Approximate values from a learned model for known or invented materials (not first-principles results)

Y2Gd2Cu2TiO10 [P2_1/c] / ML-r2SCAN+U (remark: without LO-TO splitting) / maximum zone-center phonon frequency (no LO-TO splitting): 717 cm-1
TaSn3B3Te2O19 [I-4m2] / ML-r²SCAN (remark: without LO-TO splitting) / maximum zone-center phonon frequency (no LO-TO splitting): 1139 cm-1
Co2TeO3 [C2/c] / ML-PBEsol+U (remark: without LO-TO splitting) / maximum zone-center phonon frequency (no LO-TO splitting): 647 cm-1
Hf3TiO8 [Ia-3] / ML-HSE (remark: without LO-TO splitting) / maximum zone-center phonon frequency (no LO-TO splitting): 781 cm-1
Si7Bi8PtRh8 [P2_1/c] / ML-r²SCAN (remark: without LO-TO splitting) / maximum zone-center phonon frequency (no LO-TO splitting): 402 cm-1
Mg6ZnNiSe8 [Ima2] / ML-r2SCAN+rVV10 (remark: without LO-TO splitting) / maximum zone-center phonon frequency (no LO-TO splitting): 317 cm-1
OsS2 [P2_1/c] / ML-r2SCAN+rVV10 (remark: without LO-TO splitting) / maximum zone-center phonon frequency (no LO-TO splitting): 484 cm-1
Ba2Cd2OSe2F2 [I4/mmm] / ML-r²SCAN (remark: without LO-TO splitting) / maximum zone-center phonon frequency (no LO-TO splitting): 376 cm-1